Predictions of a model fitted to DFT for real and hypothetical materials (not first-principles results):

| crystal | space group | case | functional | remark | result |
|---|---|---|---|---|---|
| silicon(001)–Hf2Au interface, with Pd segregation | - | - | ML-r2SCAN with HSE06 band edges | this method failed a lab check | φBn 0.39 eV |
| As3PC4N12 | P21 | - | ML-r2SCAN and r2SCAN+rVV10 | - | ion-clamped dielectric constant 3.62 |
| VCu2N | I41/amd | neutral V vacancy, V-rich | ML-r2SCAN | - | formation energy 2.94 eV |
| magnesium sulfide (100) on indium phosphide (110) | - | - | ML-r2SCAN+rVV10 with HSE06 band edges | - | barrier height for holes going from MgS to InP -0.98 eV |
| SiGe (Ge content 71.875%)/GaAsSb (Sb content 31.25%) heterostructure grown on Si0.25Ge0.75(001) | - | - | ML-HSE06 + SOC | this method failed a lab check | barrier height for holes going from Si0.28125Ge0.71875 to GaAs0.6875Sb0.3125 -0.15 eV |
| Si0.21875Ge0.78125/Si0.40625Ge0.59375 on Si(110) | - | - | ML-HSE06 + SOC | this method failed a lab check | barrier height for holes going from Si0.21875Ge0.78125 to Si0.40625Ge0.59375 0.20 eV |
| Te5Fe3Ga2 | I213 | - | ML-r2SCAN | - | formation energy -0.13 eV atom⁻¹ |
| Sr2MgBiSb | Cmc21 | substitutional N impurity at the Sb site | ML-r2SCAN+rVV10 with HSE06 band edges | further charges may be stable | (-/0) thermodynamic transition level above the valence band edge 1.14 eV |
| Na3Y2NpSe6 | C2/m | - | ML-r2SCAN+rVV10 | - | hole effective mass mp* 4.6 m₀ |
| Y3CoN4 | Pmn21 | N vacancy | ML-r2SCAN with HSE06 band edges | further charges may be stable | (-/0) thermodynamic transition level above the valence band edge 1.52 eV |
| CrIrF6 | R-3 | - | ML-r2SCAN and HSE06 | - | static εr 5.05 |
| YCdF7 | P21/c | Cd and Y on each other's sites, charge: 0 | ML-r2SCAN+U | - | formation energy of a pair of neighbouring anti-site defects 1.01 eV |